Task: estimate the ML-r²SCAN+SOC result for NaMnI₂ [R3̄m].
Answer: valence-band spin-splitting constant 0.0000 eV Å

Q: What does ML-r²SCAN+rVV10 with HSE06 band edges give for MnF₂ (101) (P4₂/mnm) with a Re (0001) (P6₃/mmc) overlayer (remark: this method failed a lab check)?
A: The p-type Schottky barrier is 2.22 eV.

Task: estimate the ML-r²SCAN+U result for Cu₂MnO₅ [P1̄].
Answer: hydrostatic pressure coefficient of the energy gap -6 meV/GPa

Q: What does ML-r²SCAN give for W₁₁Ru [Immm]?
A: The ρλ along the worst axis is 12.4 ×10⁻¹⁶ Ω m².

Q: What does ML-r²SCAN+U give for LiMn2O4 [C2/m]?
A: The vibrational Helmholtz energy A_vib at 100 K is 72.5 meV atom⁻¹.

Q: What does ML-r²SCAN+rVV10 give for HgB₁₀N₂H₈Br₂ [C2/m]?
A: The predicted dE_g/d ln V is 1.27 eV.

Task: estimate the ML-r²SCAN and HSE06 result for PdMg₃O₄ [P4/nmm].
Answer: vibrational part of the static dielectric constant 6.8

Q: What does ML-r²SCAN give for Cr₆MoGe [Pm3̄]?
A: The universal elastic anisotropy (AU) is 0.053.

Task: estimate the ML-r²SCAN result for TlRu(PO₄)₂ [R3̄].
Answer: energy separation to the next valence band of the same spin 0.116 eV

Q: What does ML-r²SCAN+U and HSE06 give for ZnNiAlO₄ [C2/c]?
A: The vibrational part of the static dielectric constant is 5.1.

Task: estimate the ML-r²SCAN result for CaLaZn₅Ga₄ [F4̄3m].
Answer: daylight transmittance of a 10 nm film 13.3 %

Q: What does ML-r²SCAN give for Na₂Ag₅Zn₅(101) [Pmmm]?
A: The direction-averaged surface stress (tensile positive) is 0.53 N/m.

Task: estimate the ML-r²SCAN+rVV10 result for Rb₃Bi₃ZrS₈ [R3̄m].
Answer: electron effective mass in the ab plane 0.31 m0

Task: estimate the ML-r²SCAN result for La₂Ir₄ZnGe₃ [P4̄m2].
Answer: spectral extent of optical hyperbolicity 0.000 eV

Task: estimate the ML-r²SCAN result for RbBa₂ReO₆ [P2₁/c].
Answer: cohesive energy per atom with spin-orbit coupling (SOC) 5.38 eV/atom

Task: estimate the ML-r²SCAN result for LaRhPt₂ [P4/mmm].
Answer: density of states at the Fermi level 0.70 per eV per atom